Rough figures, taken from calculations and perturbed at random.

In approximate r2SCAN+rVV10 with HSE06 band edges, the VBO (SiC$_{2}$N$_{4}$ relative to La$_{2}$O$_{2}$S) associated with a film of Pn$\bar{3}$m SiC$_{2}$N$_{4}$(110) on P$\bar{3}$m1 lanthanum oxysulfide (01$\bar{1}$1) is about -0.70 eV.
The charge-state transition level (+2/0) referenced to the VBM that approximate PBE0 assigns to phosphorus replacing silicon next to a nitrogen vacancy in beta-trisilicon tetranitride (remark: P_Si–v_N can rearrange into a lower defect) is about 2.37 eV.
With approximate HSE06 (VASP, unrelaxed, k points: 2), the electron Schottky barrier shift Δφ$_{Bn}$ for the phosphorus dopant occupying germanium site 4, surrounded by 4 Ti, 1 Ge and 2 Si, in the film of an a-Ti$_{0.62}$(Si,Ge)0.38-on-Si$_{0.5}$Ge$_{0.5}$ contact (sample 1) is about 0.0 eV.
Note on a zirconium vacancy in zircon-type ZrSiO$_{4}$: metastable charge-state transition level (-1/-2) under the CBM with approximate HSE06 hybrid DFT is 4.37 eV.
The approximate r2SCAN+rVV10 with HSE06 band edges data give the VBO (ScN relative to Si) for a film of Fm$\bar{3}$m scandium nitride (100) on Fd$\bar{3}$m silicon(111) as -0.2 eV.
The approximate HSE06 (Ansatz, unrelaxed) data give the electron Schottky barrier shift Δφ$_{Bn}$ for P for Si in plane 4 (site 1, with 4 Si as neighbours) at a contact of amorphous Co0.50Si0.50 on Si, sample 2 as -1.2 eV.
At the approximate HSE06 hybrid DFT level, the migration barrier for 3D diffusion for palladium interstitial migration in fluorite-type calcium difluoride (q=0) is about 0.47 eV.
This section concerns iron replacing gallium next to lithium replacing gallium in wurtzite gallium mononitride (P6$_{3}$mc), whose charge-state transition level (-1/-2) referenced to the VBM in approximate r2SCAN meta-GGA is about 1.2 eV.
With approximate r2SCAN+rVV10 with HSE06 band edges, the VBO (HfS$_{2}$ relative to LaOBr) for a bilayer with lanthanum oxybromide on top of hafnium disulfide (remark: this method failed a lab check: barrier for holes) is 0.95 eV.
Here the metastable charge-state transition level (+6/+5) under the CBM for carbon replacing oxygen next to silicon replacing hafnium in polar orthorhombic hafnium(IV) oxide (Pca2$_{1}$) (remark: the host may rearrange around C_O–Si_Hf(+6); C_O–Si_Hf(+6) may not be converged) is given by approximate HSE06 hybrid DFT as 3.3 eV.
Evaluating the work of separation with slabs frozen at the interface geometry for crystalline Nb3TiN4 on amorphous ZrO2 with 4.5 O/nm² between them (remark: a learned potential made the glass) with approximate r2SCAN meta-GGA gives about 5.0 J m⁻².
In the case of gallium replacing magnesium next to a magnesium vacancy in rock-salt magnesium monoxide, the binding energy of the complex (Ga$_{\mathrm{Mg}}$′ + V$_{\mathrm{Mg}}$′′ ⇌ (Ga$_{\mathrm{Mg}}$–V$_{\mathrm{Mg}}$)′′′, > 0 is attractive) from approximate r2SCAN meta-GGA is -0.58 eV.
Approximate r2SCAN meta-GGA puts the energy of segregation from the silicon interior to the interface for a substitutional Pb impurity (Ge or Si site) at the Ge-on-Si(001) interface (1.69×10¹⁴ cm⁻²) at about -0.2 eV.
